Compound; Space group; Case; Functional; Result
Cd2Zn7Ge3O15; No. 12; at 300 K; ML-r2SCAN; lattice thermal conductivity without isotope scattering 4.9 W m⁻¹ K⁻¹
Sc3In3ZrSe8 (scandium indium zirconium selenide); No. 166; at 300 K; ML-r2SCAN+rVV10; lattice thermal conductivity without isotope scattering 0.93 W m⁻¹ K⁻¹
CuYS2 (copper yttrium sulfide); No. 156; at 300 K; ML-r2SCAN; lattice thermal conductivity without isotope scattering 4.0 W m⁻¹ K⁻¹
La6Ge5 (lanthanum germanide); No. 167; at 300 K; ML-r2SCAN; lattice thermal conductivity without isotope scattering 1.31 W m⁻¹ K⁻¹
CdGeP2; No. 122; -; ML-r2SCAN+rVV10; average LTC at 300 K excluding isotope scattering, from r2SCAN Boltzmann transport calculations 14.7 W m⁻¹ K⁻¹
AgRh2F7 (silver rhodium fluoride); No. 148; at 300 K; ML-r2SCAN; lattice thermal conductivity without isotope scattering 2.51 W m⁻¹ K⁻¹
MnCaB2O6; No. 15; at 300 K; ML-r2SCAN; lattice thermal conductivity without isotope scattering 12.1 W m⁻¹ K⁻¹
Zr(AsO4)F; C2/m; at 300 K; ML-r2SCAN; lattice thermal conductivity without isotope scattering 4.7 W m⁻¹ K⁻¹